# Properties predicted by machine learning for known or invented materials

When a-Ge27Sb21Te52 (at.%) is calculated with ML-r²SCAN+rVV10 (remark: a learned potential made the glass), the formation energy is 0.05 eV/atom.
When amorphous Ti74Bi17Ge9 oxide is calculated with ML-r²SCAN+rVV10 (remark: a learned potential made the glass), the formation energy is -2.88 eV/atom.
When a-(Ta2O5)0.613(HfO2)0.306(ZrO2)0.081 is calculated with ML-r²SCAN+rVV10 (remark: a learned potential made the glass), the formation energy is -3.17 eV/atom.
We ran ML-r²SCAN+rVV10 on a-Y11Ge15Se74 (at.%) (remark: a learned potential made the glass) and found that its formation energy is -0.39 eV/atom.
We ran ML-r²SCAN on a-Fe35Ti16Zr5B44 (at.%) (remark: a learned potential made the glass) and found that its formation energy is -0.25 eV/atom.
We ran ML-r²SCAN+rVV10 on amorphous Ta76Pb24 oxide (remark: a learned potential made the glass) and found that its formation energy is -2.78 eV/atom.
We ran ML-r²SCAN on Zn64Al36 metallic glass (at.%) (remark: a learned potential made the glass) and found that its formation energy is -0.02 eV/atom.
We ran ML-r²SCAN+rVV10 on a-(HfO2)0.725(Ta2O5)0.135(SiO2)0.105(La2O3)0.035 (remark: a learned potential made the glass) and found that its formation energy is -3.50 eV/atom.
We ran ML-r²SCAN+rVV10 on a-Hf0.72Zr0.15Lu0.13O1.766N0.113 (remark: a learned potential made the glass) and found that its formation energy is -3.61 eV/atom.
When amorphous Co62Nb29W9 is calculated with ML-r²SCAN (remark: a learned potential made the glass), the formation energy is 0.11 eV/atom.
We ran ML-r²SCAN+rVV10 on a-Si22B66O12 (at.%, mass density 2.362 g cm⁻³) (remark: a learned potential made the glass) and found that its formation energy is -0.16 eV/atom.
When a-Si0.56Al0.44O0.712N0.712 is calculated with ML-r²SCAN+rVV10 (remark: a learned potential made the glass), the formation energy is -2.05 eV/atom.